Estimated by a model fitted to DFT

Crystal  Symmetry  Case  Method  Result
bixbyite Y2O3  -  Cd_Y-H_i pair  surrogate HSE06  binding energy associated with Cd_Y(+1) + H_i(+1) → Cd_Y–H_i(+2) 0.12 eV
Hf0.5Zr0.5O2 in hafnia's polar orthorhombic form, with Hf and Zr in alternate (001) planes  -  Zn substituting for Hf and the C-on-O substitution side by side  ML-HSE06  complex binding energy with E_F at the host's own trapped hole's level 2.17 eV
anatase TiO2  -  first-neighbour pair formed by the C-on-Ti substitution and an extra N atom between lattice sites  ML-estimated HSE06  binding energy of the -1 complex 1.41 eV
bixbyite In2O3  Ia-3  single Be atom replacing In with substitutional C on the In site as its nearest neighbour  ML-HSE06  association energy for Be_In(-1) + C_In(+1) → Be_In–C_In(0) 0.89 eV
monoclinic HfO2  P21/c  Re_Hf-Sc_Hf pair  ML-HSE06  complex binding energy with E_F at mid-gap 0.29 eV
zinc-blende SiGe  F-43m  one B atom in place of a host Si atom and substitutional Bi on the Ge site side by side, an ordered alloy  surrogate HSE06  binding energy with pair and constituents neutral 1.66 eV
diamond cubic Si  Fd-3m  palladium substituting for silicon beside substitutional indium on the silicon sublattice  ML-predicted HSE06  defect-pair binding energy for In_Si(-1) + Pd_Si(0) → In_Si–Pd_Si(-1) 0.59 eV
hexagonal La2O3  -  single Ag atom replacing La paired with one N atom in place of a host O atom at nearest-neighbour distance  estimated HSE06  stabilization energy of the pair in Ag_La(-2) + N_O(0) → Ag_La–N_O(-2) 0.36 eV
C  Fd-3m  V_C-N_i pair  estimated HSE06  binding energy (positive if they attract) (Fermi level at the conduction band's bottom) 4.31 eV
hafnon, HfSiO4  -  W_Hf-W_Hf complex  ML-estimated HSE06  binding energy associated with W_Hf(+2) + W_Hf(+2) → W_Hf–W_Hf(+4) -1.3 eV
wurtzite GaN  -  H at an interstitial site next to Y on the Ga sublattice  surrogate HSE06  complex binding energy for total charge +1 0.54 eV
4H-SiC  -  Re-on-Si substitution paired with Al at a site normally held by Si at nearest-neighbour distance  ML-predicted HSE06  binding energy of the complex formed via Al_Si(-1) + Re_Si(+1) → Al_Si–Re_Si(0) 0.56 eV